Surrogate-model predictions

When a nearest-neighbor pair of Sr substituting for Ga and a Sc_Ga substitution in wurtzite GaN [P63mc] is calculated with surrogate HSE06, the binding energy (positive if they attract) (between neutral defects) is 0.06 eV.

We ran surrogate HSE06 on a single Si atom replacing Sb in the first coordination shell of the B-on-Ga substitution in zinc-blende GaSb and found that its neutral-state association energy is -0.13 eV.

When Cr at an interstitial site paired with the Zr_Be substitutional defect at nearest-neighbour distance in wurtzite BeO is calculated with surrogate HSE06, the binding energy (positive if they attract) (Zr_Be(+2) + Cr_i(+3) → Zr_Be–Cr_i(+5)) is -2.95 eV.

When Zr at a site normally held by O adjacent to a single Sn atom replacing Zr in zircon, ZrSiO4 is calculated with ML-HSE06, the E_B (neutral) is 1.93 eV.

We ran estimated HSE06 on Ba on Ga's site next to Nb on Ga's site in cubic GaAs and found that its defect-pair binding energy for Ba_Ga(-1) + Nb_Ga(+1) → Ba_Ga–Nb_Ga(0) is 0.43 eV.

We ran ML-HSE06 on the F_Si-S_Si complex in SiGe, ordered as zinc blende (the real alloy is random) and found that its charge-neutral pair binding energy is 1.27 eV.

When the first-neighbour pair formed by a single Na interstitial and Sc substituting for Hf in monoclinic HfO2 is calculated with ML-predicted HSE06, the defect-pair binding energy for Sc_Hf(-1) + Na_i(+1) → Sc_Hf–Na_i(0) is 0.53 eV.

We ran estimated HSE06 on a Sb_Sn substitution paired with interstitial Li in rutile SnO2 and found that its stabilization energy of the pair in Sb_Sn(+1) + Li_i(+1) → Sb_Sn–Li_i(+2) is -0.37 eV.

When the Ag_Si-V_N complex in β-Si3N4 is calculated with estimated HSE06, the stabilization energy of the pair in Ag_Si(-3) + v_N(0) → Ag_Si–v_N(-3) is 2.54 eV.

We ran surrogate HSE06 on the Ge_Mo-Cr_i complex in bulk 2H-MoS2 and found that its binding energy in the neutral charge state is 3.02 eV.

We ran surrogate HSE06 on Ti on Ga's site next to interstitial Li in beta-Ga2O3 and found that its binding energy associated with Ti_Ga(0) + Li_i(+1) → Ti_Ga–Li_i(+1) is 0.03 eV.

When the F_O-Na_i complex in baddeleyite (ZrO2) is calculated with estimated HSE06, the binding energy (positive if they attract) (Fermi level at the host's own trapped hole's level) is -0.13 eV.